Calculated results with some random noise added

Calculations on the complex formed by substitutional Pt and substitutional S in diamond cubic silicon with approximate hybrid DFT (HSE06) yield a (2+/1+) charge transition level below the CBM of 0.34 eV.
Calculations on P on N's site next to P on N's site in wurtzite GaN [P63mc] with approximate hybrid DFT (HSE06) yield a (2+/0) charge transition level below the CBM of 2.79 eV.
Calculations on the complex formed by N incorporated on the O sublattice and Si incorporated on the Al sublattice in corundum (alumina) with approximate hybrid DFT (HSE06) yield a (2+/1+) charge transition level below the CBM of 7.2 eV.
With approximate hybrid DFT (HSE06), we obtain for Be on Ga's site next to In on Ga's site in beta-Ga2O3 [C2/m] a (0/1-) charge transition level below the CBM of 3.42 eV.